Estimates for ideal, clean interfaces

Within ML-estimated r2SCAN+rVV10, the P4/nmm LaOF (100)/Fd-3m CoCr2O4 (110) interface is found to have a work of separation of 1.57 J m-2.

the Im-3m V (110)/P-421c Pd4Se (001) interface was studied in ML-estimated r2SCAN+rVV10, where its work of separation equals 4.81 J m-2.

the R-3 La4Ti3O12 (10-14)/P21/m ZrSe3 (001) interface was studied in ML-estimated r2SCAN+rVV10, where its work of separation equals 0.37 J m-2.

the R-3c AlF3 (10-14)/Fm-3m Rb2O (110) interface was studied in ML-estimated r2SCAN+rVV10, where its work of separation equals 0.81 J m-2.

Within ML-estimated r2SCAN+rVV10, P63/mmc CuAlO2(10-10) on Pa-3 RuS2(100) is found to have a work of separation of 0.53 J m-2.

Within ML-estimated r2SCAN+rVV10, P63/mmc TiSe(10-10) on P-3m1 SnSe2(0001) (remark: this method failed a lab check: work of separation) is found to have a work of separation of 0.29 J m-2.

Within ML-estimated r2SCAN+rVV10, P63/mmc Tc(10-10) on Pm-3m MgPd(100) is found to have a work of separation of 3.5 J m-2.

Within ML-estimated r2SCAN+rVV10, C54-type TiSi2 (001) covered by Sr (001) (remark: this method has passed no lab check, and failed one on pairs that react) is found to have a work of separation of 1.44 J m-2.